Surrogate-model predictions

Crystal, Space group, Case, Theory, Result
α-quartz silica, "P3_221, No. 154", P–Sb defect pair (P_Si–Sb_Si), ML-estimated HSE06 hybrid DFT, pairing energy for (P_Si-Sb_Si)²⁻ formed from P_Si⁻ + Sb_Si⁻ (energy cost of separating the pair) 0.7 eV
zinc oxide, -, Nb–Se defect pair (Nb_Zn–Se_O), ML-HSE06 hybrid DFT, pairing energy for (Nb_Zn-Se_O)²⁺ formed from Nb_Zn²⁺ + Se_O⁰ (energy cost of separating the pair) 0.11 eV
diamond cubic Si, Fd-3m, Ag on Si's site next to Pt on Si's site, ML-HSE06 hybrid DFT, pairing energy for neutral defects (energy cost of separating the pair) 1.54 eV
IGZO, "P2/m, No. 10", "Sn–Sn defect pair (Sn_Zn–Sn_Zn), ordered arrangement of the alloy atoms", ML-estimated HSE06 hybrid DFT, pairing energy for (Sn_Zn-Sn_Zn)⁴⁺ formed from Sn_Zn²⁺ + Sn_Zn²⁺ (energy cost of separating the pair) -1.14 eV
rutile tin dioxide, -, Hf–Si defect pair (Hf_Sn–Si_Sn), ML-predicted HSE06 hybrid DFT, pairing energy for EF at midgap (energy cost of separating the pair) 0.16 eV
monoclinic HfO2, P21/c, Te on O's site next to Ti on Hf's site, estimated HSE06 hybrid DFT, pairing energy for (Te_O-Ti_Hf)²⁺ formed from Te_O²⁺ + Ti_Hf⁰ (energy cost of separating the pair) 1.2 eV
wurtzite GaN, P63mc, Fe on Ga's site next to W on Ga's site, ML-estimated HSE06 hybrid DFT, pairing energy for EF at the CBM (energy cost of separating the pair) 0.45 eV
bixbyite In2O3, Ia-3, Lu on In's site next to Si on In's site, ML-predicted HSE06 hybrid DFT, pairing energy for (Lu_In-Si_In)⁺ formed from Lu_In⁰ + Si_In⁺ (energy cost of separating the pair) 0.16 eV
cadmium telluride, -, P–Sn defect pair (P_Te–Sn_Cd), estimated HSE06 hybrid DFT, pairing energy for EF at midgap (energy cost of separating the pair) 0.96 eV
4H-silicon carbide, -, vacancy–K defect pair (Va_C–K_i), estimated HSE06 hybrid DFT, pairing energy for (Va_C-K_i)⁺ formed from Va_C⁰ + K_i⁺ (energy cost of separating the pair) 1.24 eV
2H-tungsten disulfide, "P6_3/mmc, No. 194", C–Ti defect pair (C_S–Ti_W), ML-predicted HSE06 hybrid DFT, pairing energy for (C_S-Ti_W)⁰ formed from C_S⁰ + Ti_W⁰ (energy cost of separating the pair) 0.3 eV
alpha-tin monoxide, "P4/nmm, No. 129", Ga–Si defect pair (Ga_Sn–Si_O), surrogate HSE06 hybrid DFT, pairing energy for neutral defects (energy cost of separating the pair) 0.98 eV
molybdenite (molybdenum disulfide), "P6_3/mmc, No. 194", La–vacancy defect pair (La_Mo–Va_Mo), surrogate HSE06 hybrid DFT, pairing energy for EF at the VBM (energy cost of separating the pair) 2.36 eV
hafnium silicate, "I4_1/amd, No. 141", N–Sc defect pair (N_O–Sc_Hf), ML-HSE06 hybrid DFT, pairing energy for (N_O-Sc_Hf)⁺ formed from N_O²⁺ + Sc_Hf⁻ (energy cost of separating the pair) 1.17 eV
2H-tungsten diselenide, -, vacancy–Cr defect pair (Va_Se–Cr_i), ML-predicted HSE06 hybrid DFT, pairing energy for (Va_Se-Cr_i)²⁺ formed from Va_Se⁰ + Cr_i²⁺ (energy cost of separating the pair) 0.9 eV
HZO, "Pc, No. 7", "Al–Cd defect pair (Al_Hf–Cd_Zr), ordered arrangement of the alloy atoms", estimated HSE06 hybrid DFT, pairing energy for (Al_Hf-Cd_Zr)⁺ formed from Al_Hf⁰ + Cd_Zr⁺ (energy cost of separating the pair) 1.14 eV
diamond (carbon), -, Mg–Cr defect pair (Mg_C–Cr_i), ML-predicted HSE06 hybrid DFT, pairing energy for (Mg_C-Cr_i)⁰ formed from Mg_C⁻ + Cr_i⁺ (energy cost of separating the pair) 5.07 eV
wurtzite beryllium oxide, "P6_3mc, No. 186", Hf–W defect pair (Hf_Be–W_Be), ML-HSE06 hybrid DFT, pairing energy for neutral defects (energy cost of separating the pair) 2.08 eV
indium phosphide, -, In–Re defect pair (In_P–Re_In), ML-predicted HSE06 hybrid DFT, pairing energy for (In_P-Re_In)²⁺ formed from In_P⁰ + Re_In²⁺ (energy cost of separating the pair) 1.08 eV
α-calcium fluoride, -, Hf–Ti defect pair (Hf_Ca–Ti_Ca), ML-HSE06 hybrid DFT, pairing energy for (Hf_Ca-Ti_Ca)⁺ formed from Hf_Ca⁺ + Ti_Ca⁰ (energy cost of separating the pair) 0.59 eV
rhombohedral perovskite lanthanum aluminate, -, La–Sn defect pair (La_Al–Sn_Al), estimated HSE06 hybrid DFT, pairing energy for neutral defects (energy cost of separating the pair) 0.04 eV
zinc blende boron arsenide, -, F–Lu defect pair (F_As–Lu_B), ML-estimated HSE06 hybrid DFT, pairing energy for (F_As-Lu_B)⁺ formed from F_As⁺ + Lu_B⁰ (energy cost of separating the pair) 1.91 eV
aluminum nitride, -, Fe–Te defect pair (Fe_Al–Te_N), ML-predicted HSE06 hybrid DFT, pairing energy for neutral defects (energy cost of separating the pair) 3.29 eV
alpha-alumina, -, Al–Cu defect pair (Al_O–Cu_i), estimated HSE06 hybrid DFT, pairing energy for (Al_O-Cu_i)⁴⁺ formed from Al_O³⁺ + Cu_i⁺ (energy cost of separating the pair) -0.04 eV
anatase TiO2, I41/amd, Mg on Ti's site next to Sn on Ti's site, surrogate HSE06 hybrid DFT, pairing energy for (Mg_Ti-Sn_Ti)⁺ formed from Mg_Ti⁺ + Sn_Ti⁰ (energy cost of separating the pair) 0.17 eV
hexagonal lanthanum oxide, -, Ca–H defect pair (Ca_La–H_i), estimated HSE06 hybrid DFT, pairing energy for (Ca_La-H_i)⁺ formed from Ca_La⁰ + H_i⁺ (energy cost of separating the pair) 0.38 eV
sinoite (disilicon dinitride oxide), -, O–vacancy defect pair (O_Si–Va_O), estimated HSE06 hybrid DFT, pairing energy for (O_Si-Va_O)²⁻ formed from O_Si²⁻ + Va_O⁰ (energy cost of separating the pair) 3.03 eV
cubic yttrium oxide, "Ia-3, No. 206", Nb–Ni defect pair (Nb_Y–Ni_i), ML-HSE06 hybrid DFT, pairing energy for (Nb_Y-Ni_i)⁰ formed from Nb_Y⁰ + Ni_i⁰ (energy cost of separating the pair) 0.61 eV
m-zirconia, -, Fe–vacancy defect pair (Fe_Zr–Va_Zr), surrogate HSE06 hybrid DFT, pairing energy for (Fe_Zr-Va_Zr)⁰ formed from Fe_Zr⁰ + Va_Zr⁰ (energy cost of separating the pair) 0.51 eV
rutile GeO2, P42/mnm, Cl on O's site next to interstitial H, ML-estimated HSE06 hybrid DFT, pairing energy for EF at the VBM (energy cost of separating the pair) -0.22 eV
zinc-blende GaP, F-43m, N on P's site next to Ti on Ga's site, ML-estimated HSE06 hybrid DFT, pairing energy for neutral defects (energy cost of separating the pair) 0.33 eV
gallium arsenide, -, Ca–Cu defect pair (Ca_Ga–Cu_i), surrogate HSE06 hybrid DFT, pairing energy for (Ca_Ga-Cu_i)⁰ formed from Ca_Ga⁻ + Cu_i⁺ (energy cost of separating the pair) 0.53 eV